Estimates, from a fitted model

# ML-estimated enthalpy of formation [eV/at.]; ML-estimated total thermal conductivity [W m⁻¹ K⁻¹]; ML-estimated bulk modulus K [GPa]; ML-estimated Debye characteristic temperature [K]; ML-estimated Young's modulus [GPa]
Y₂SiNiO₆ | -3.20 3.49 179 560 230
ScRhO3 | -2.42 7.8 212 530 230
SrZn | -0.19 30.1 25.7 200 31
K₂SnF₆ (potassium hexafluorostannate) | -2.98 2.62 26.3 260 34
Nb0.19Pt0.81 (space group Fm-3m) | -0.46 21.7 263 270 260
FeWS₄ | -0.58 5.9 46.9 260 72
GaB₃ | 0.03 33.4 150 740 260
Ru₂O₃ (ruthenium(III) oxide) | -1.00 26.0 275 530 250